| Formula | Symmetry | Method | Result |
|---|---|---|---|
| Sr2Ge6Si3 | P-62m | ML-r2SCAN | absorptance averaged over the solar spectrum in the opaque limit 47.7 % |
| Ta4WFe | P-3m1 | ML-r²SCAN+rVV10 | elastic tensor component C11 336 GPa |
| MnNi5Sn | P4/mmm | ML-r2SCAN | daylight transmittance of a 10 nm film 19.8 % |
| TiMo2Al | F-43m | ML-r2SCAN | imaginary part of the interband dielectric function at 1.5 eV 30.1 |